Output of a DFT surrogate for materials that may not exist (not calculations)

At the ML-r2SCAN level, GaS3Y (C2/c) shows a static permittivity of 11.9.